Task: estimate the ML-r2SCAN meta-GGA result for Ru2ZnIn [P4/mmm, No. 123].
Answer: predicted band gap 0.0 eV